These calculated values have been blurred a little, so none is exact

Crystal & Space group & System & Functional & Remark & Result \\
\hline
h-BN & P63/mmc & Al on B's site next to C on B's site & approximate HSE & - & pairing energy for neutral pair from neutral constituents (energy released on pairing) 0.37 eV \\
monoclinic hafnium dioxide & - & nearest-neighbor $\mathrm{Sr_{Hf}}$–$\mathrm{La_{Hf}}$ pair & approximate HSE & the host may rearrange around La_Hf–Sr_Hf(0); the host may rearrange around La_Hf(+2); the host may rearrange around Sr_Hf(+2) & pairing energy for Fermi level at the host's own trapped hole's level (energy released on pairing) -0.64 eV \\
wurtzite AlN & P63mc & Be on Al's site next to Ca on Al's site & approximate HSE & the host may rearrange around Be_Al–Ca_Al(+1) & pairing energy for ($\mathrm{Be_{Al}}$-$\mathrm{Ca_{Al}}$)[+] from $\mathrm{Be_{Al}}$[0] + $\mathrm{Ca_{Al}}$[+] (energy released on pairing) 0.94 eV \\
ordered Hf$_{0.5}$Zr$_{0.5}$O$_{2}$ & Pc & nearest-neighbor $\mathrm{Sr_{Hf}}$–$\mathrm{Sc_{Hf}}$ pair, an ordered alloy & approximate HSE & - & pairing energy for Fermi level at the conduction band minimum (energy released on pairing) -0.28 eV \\
alpha-gallium mononitride & - & nearest-neighbor $\mathrm{Ga_{i}}$–$\mathrm{Mn_{Ga}}$ pair & approximate HSE & Mn_Ga–Ga_i(+1) has rearranged away from the named sites & pairing energy for ($\mathrm{Mn_{Ga}}$-$\mathrm{Ga_{i}}$)[+] from $\mathrm{Mn_{Ga}}$[-] + $\mathrm{Ga_{i}}$[2+] (energy released on pairing) 2.87 eV \\
cuprite dicopper oxide & - & nearest-neighbor $\mathrm{Na_{Cu}}$–$\mathrm{N_{O}}$ pair & approximate HSE & - & pairing energy for Fermi level at the valence band maximum (energy released on pairing) -0.5 eV \\
alpha-quartz silicon(IV) oxide & - & nearest-neighbor $\mathrm{O_{i}}$–$\mathrm{As_{Si}}$ pair & approximate HSE & - & pairing energy for neutral pair from neutral constituents (energy released on pairing) 2.24 eV \\
4H-carborundum & P6$_{3}$mc & nearest-neighbor $\mathrm{Cl_{C}}$–$\mathrm{Al_{Si}}$ pair & approximate HSE & - & pairing energy for neutral pair from neutral constituents (energy released on pairing) 3.86 eV \\
carbon & Fd$\bar{3}$m & nearest-neighbor $\mathrm{O_{C}}$–$\mathrm{Ge_{C}}$ pair & approximate HSE & - & pairing energy for ($\mathrm{Ge_{C}}$-$\mathrm{O_{C}}$)[2+] from $\mathrm{Ge_{C}}$[0] + $\mathrm{O_{C}}$[2+] (energy released on pairing) 1.84 eV \\
θ-aluminium oxide & C2/m & nearest-neighbor $\mathrm{N_{O}}$–$\mathrm{N_{O}}$ pair & approximate HSE & - & pairing energy for ($\mathrm{N_{O}}$-$\mathrm{N_{O}}$)[3+] from $\mathrm{N_{O}}$[+] + $\mathrm{N_{O}}$[2+] (energy released on pairing) 2.94 eV \\
zincblende indium monophosphide & - & nearest-neighbor $\mathrm{S_{P}}$–$\mathrm{S_{P}}$ pair & approximate HSE & - & pairing energy for neutral pair from neutral constituents (energy released on pairing) -0.47 eV \\
HfSiO4 & I41/amd & La on Hf's site next to Si on Hf's site & approximate HSE & - & pairing energy for ($\mathrm{La_{Hf}}$-$\mathrm{Si_{Hf}}$)[2-] from $\mathrm{La_{Hf}}$[-] + $\mathrm{Si_{Hf}}$[-] (energy released on pairing) 0.46 eV \\
2H-molybdenum(IV) sulfide & P6$_{3}$/mmc & nearest-neighbor $\mathrm{W_{Mo}}$–$\mathrm{Se_{S}}$ pair & approximate HSE & - & pairing energy for Fermi level at the conduction band minimum (energy released on pairing) -0.1 eV \\
diamond-cubic germanium & - & nearest-neighbor $\mathrm{N_{Ge}}$–$\mathrm{As_{Ge}}$ pair & approximate HSE & - & pairing energy for Fermi level at the conduction band minimum (energy released on pairing) 0.97 eV \\
beta-trisilicon tetranitride & - & nearest-neighbor $\mathrm{O_{i}}$–$\mathrm{H_{i}}$ pair & approximate HSE & the host may rearrange around H_i–O_i(-1); the host may rearrange around O_i(-2) & pairing energy for Fermi level in the middle of the gap (energy released on pairing) 2.92 eV \\
wurtzite zinc monoxide & - & nearest-neighbor $\mathrm{Sn_{Zn}}$–$\mathrm{Cl_{O}}$ pair & approximate HSE & - & pairing energy for Fermi level in the middle of the gap (energy released on pairing) -1.29 eV \\
monoclinic ZrO2 & P21/c & F on O's site next to Sr on Zr's site & approximate HSE & the host may rearrange around Sr_Zr(0) & pairing energy for neutral pair from neutral constituents (energy released on pairing) 4.44 eV \\